A fitted model's guesses for possibly hypothetical materials (not first-principles results):

Formula  Symmetry  Method  Static k value
CaMnTc2O6  Aea2  ML-r²SCAN+U and HSE06  20
LaP3O9·3H2O  P-6  ML-DFT-r2SCAN  6.5
PaFeGe2O8  I-4m2  ML-r²SCAN+U and HSE06  24
ZnCd2CaS4  Pc  ML-DFT-r2SCAN  8
CsSmTe2  P2_1/m  ML-HSEsol  12
InV3LiSbO12  P3  ML-DFT-r2SCAN  11
Y2CaSrN2O2  P-1  ML-DFT-r2SCAN  32
BaTbRbTe3  Cmcm  ML-r²SCAN and r²SCAN+rVV10  12
Cs2Rb2Ir2Br5Cl5O  I4/mmm  ML-r²SCAN and r²SCAN+rVV10  6.3
Mo9VO22F8  Pc  ML-r²SCAN+U and HSE06  16
NiAl2O4  P63  ML-r²SCANh  8
GaInZnAsPS  Cm  ML-r²SCAN and r²SCAN+rVV10  12
Zr4GeTa2O14  P-42_1m  ML-DFT-r2SCAN  54
AlInCu2Te4  I-42m  ML-DFT-r2SCAN  12
Ag3YRb3Br3Cl6  Cc  ML-r²SCAN and r²SCAN+rVV10  8
K3P  P6_3/mmc  ML-r²SCAN and r²SCAN+rVV10  12